Estimates, from a fitted model

compound | ML-estimated elastic constant C11 [GPa]
intermetallic V₀.₈Pt₀.₂ = 350
TiSiO₄ = 338
Sn3P4 (P63/m) = 79
N₀.₈Hg₀.₂Cl = 12.3
CaIn₁₂O₁₉ (calcium indium oxide) = 258
hexagonal KLiSeO₄ (P6₃, no. 173) = 53
Er₅S₉ (erbium sulfide) = 143
Fe₀.₉₈Mg₀.₀₂GeS₃ = 99
LaAl₃As₂H₆O₁₂.₈₈Se₁.₁₂ = 153
LaSi₃.₄Ni₉Ge₀.₆ = 242
Tl₀.₃₈Cs₀.₆₂Cl (thallium cesium chloride) = 31.4
tetragonal Ag₁₅Ge₂₆ (silver germanide) (I4̄2d, no. 122) = 102
BaPtO₃ (barium platinum oxide) = 164
GaVO4 = 223
hexagonal F₂ (P6₃/mmc, no. 194) = 6.7
LiBrO₃ = 67
SeF₆ = 8.9
K₀.₈Cs₁.₂O (potassium cesium oxide) = 55
cubic W₃Si (tungsten silicide) (Pm3̄m, no. 221) = 539
Cu0.8Au0.2 = 188
Al₂Ni₃Ge₃O₁₂ = 310
N₃O₂ = 13.9
RbTePd = 65
Mn4Sb12Tm = 110
intermetallic Pt₂MnGa = 201
tetragonal Ni(SbS₂)₂ (P4₂/mbc, no. 135) = 46.9
intermetallic KMo₂ = 109
Ge₂Ru = 277
intermetallic Ag₀.₉Au₀.₁ = 138
hexagonal intermetallic La₀.₉Tb₀.₁ (P6₃/mmc, no. 194) = 45.2
Y3Au3NiGe2 = 171
Co₀.₈₄₆₄Sn₀.₀₇₃₆O (cobalt tin oxide) = 251